Rough figures, taken from calculations and perturbed at random.

For a Σ9(114) grain boundary in Mo with O at interstitial site 2, approximate r²SCAN gives the energy of segregation per defect as about -1.87 eV.
According to approximate r2SCAN+rVV10, the separation work for Cu2SnS3(010)/PbS(110) equals about 0.73 J/m^2.
Here the valence-band offset (CdSnP2 minus Si3N4) for CdSnP2(101) on hexagonal Si3N4(11-20) is given by approximate r2SCAN+rVV10 with HSE06 band edges as 1.27 eV.
The binding energy for neutral pair from neutral constituents (positive = bound) obtained with approximate HSE06 for the oxygen-cadmium pair (ON–CdGa) in hexagonal gallium nitride is 3.96 eV.
Within approximate HSE06, the dopant energy at the interface relative to that in bulk In0.5Ga0.5As for interstitial H at the In0.5Ga0.5As/InP(001) interface (1.43×10¹⁴ atoms/cm²) comes to -0.03 eV.
The binding energy for Fermi energy at the conduction band edge (positive = bound) that approximate HSE06 assigns to the nitrogen-carbon pair (N_{i}–C_{Si}) in diamond cubic silicon is about 0.76 eV.
